Approximate values from a learned model for known or invented materials:

Task: estimate the ML-r²SCAN+rVV10 result for Sn2SiF8 (#12).
Answer: estimated logarithmic volume derivative of the minimum direct bandgap 1.73 eV

Task: estimate the ML-r²SCAN+rVV10 result for K3Rh2Br9 (#164).
Answer: estimated logarithmic volume derivative of the minimum direct bandgap 0.79 eV

Q: What does ML-r2SCAN give for Cs2AlH3As4O14 (#14)?
A: The estimated logarithmic volume derivative of the minimum direct bandgap is -2.30 eV.

Q: What does ML-r²SCAN+U give for GdNiO(PO4) (#2)?
A: The estimated logarithmic volume derivative of the minimum direct bandgap is -2.11 eV.

Task: estimate the ML-r²SCAN+rVV10 result for C10H8Se6Zn (#15).
Answer: estimated logarithmic volume derivative of the minimum direct bandgap 0.67 eV

Task: estimate the ML-r²SCAN+rVV10 result for Be7SnTe8 (#156).
Answer: estimated logarithmic volume derivative of the minimum direct bandgap 0.73 eV

Q: What does ML-r²SCAN+U give for SrBiCdFeO6 (#4)?
A: The estimated logarithmic volume derivative of the minimum direct bandgap is -1.99 eV.

Q: What does ML-r2SCAN give for Ag6(SO4)2ClF (#225)?
A: The estimated logarithmic volume derivative of the minimum direct bandgap is -0.46 eV.

Q: What does ML-r2SCAN give for Al3BN4 (#8)?
A: The estimated logarithmic volume derivative of the minimum direct bandgap is -5.86 eV.

Task: estimate the ML-r²SCAN+U result for GdMoO4 (#15).
Answer: estimated logarithmic volume derivative of the minimum direct bandgap 1.33 eV

Task: estimate the ML-r2SCAN result for TlNbTeO6 (#46).
Answer: estimated logarithmic volume derivative of the minimum direct bandgap -1.87 eV

Q: What does ML-r²SCAN+rVV10 give for Tb2CI2 (#164) (remark: 4f levels left out)?
A: The estimated logarithmic volume derivative of the minimum direct bandgap is 1.35 eV.

Q: What does ML-r2SCAN give for Cs2Ba2(CO3)3 (#199)?
A: The estimated logarithmic volume derivative of the minimum direct bandgap is -2.42 eV.

Task: estimate the ML-r2SCAN result for Li9V2PS9O3 (#5).
Answer: estimated logarithmic volume derivative of the minimum direct bandgap 0.17 eV

Q: What does ML-r²SCAN+rVV10 give for C3H4N3ORbS3 (P-1)?
A: The estimated logarithmic volume derivative of the minimum direct bandgap is 1.45 eV.

Task: estimate the ML-r²SCAN+U result for potassium pentafluorobismuthate(III) (#71).
Answer: estimated logarithmic volume derivative of the minimum direct bandgap -0.02 eV